Machine-learning estimates, not calculations

m-hafnia, Sr-for-Hf substitution neighboring an Al-for-Hf substitution
functional: ML-predicted HSE06
binding energy of the complex (Fermi level in the middle of the gap, energy released on pairing): 0.22 eV

alpha-aluminum oxide (R3̄c), La-for-Al substitution neighboring an Ag-for-Al substitution
functional: estimated HSE06
binding energy of the complex (neutral defects, energy released on pairing): 0.9 eV

4H-silicon carbide (P6₃mc), vacancy-mediated Co diffusion on the Si sublattice, q = +1
functional: ML-estimated r²SCAN
migration barrier: 5.34 eV